Estimated by a model fitted to DFT

When Ca on Si's site next to Ca on Si's site in α-quartz SiO2 in P3221 is calculated with ML-estimated HSE06 hybrid DFT, the binding energy for (Ca_Si-Ca_Si)^{2-} from Ca_Si^{-} + Ca_Si^{-} (isolated defects minus complex) is 1.41 eV.
We ran ML-estimated HSE06 hybrid DFT on Ar interstitial migration in HfSiO4 in No. 141 (zircon-type, q = 0) and found that its migration barrier is 0.16 eV.
When a Cd substitutional on Ga adjacent to a K substitutional on Ga in wurtzite GaN is calculated with surrogate HSE06 hybrid DFT (remark: shallow levels aren't counted), the (+/0) charge transition level below the CBM is 2.83 eV.
We ran ML-estimated HSE06 hybrid DFT on a Mg substitutional on Zn adjacent to a Mn substitutional on Zn in B4 ZnO (remark: shallow levels aren't counted) and found that its (+/0) charge transition level above the VBM is 0.97 eV.
When diffusion of the Sc_Si-V_Si complex in SiC in No. 216 (3C, q = +1) is calculated with estimated HSE06 hybrid DFT, the migration barrier is 6.3 eV.
We ran ML-predicted HSE06 hybrid DFT on an In substitutional on B adjacent to a Si substitutional on B in h-BN in No. 194 (remark: shallow levels aren't counted) and found that its (0/−) charge transition level above the VBM is 3.59 eV.
We ran ML-predicted HSE06 hybrid DFT on a Ba substitutional on Ce adjacent to a Cd substitutional on Ce in cubic CeO2 (remark: shallow levels aren't counted) and found that its (2−/3−) charge transition level below the CBM is 1.98 eV.
When Hf interstitial migration in Y2O3 in No. 206 (bixbyite, q = +2) is calculated with ML-estimated HSE06 hybrid DFT, the migration barrier is 2.23 eV.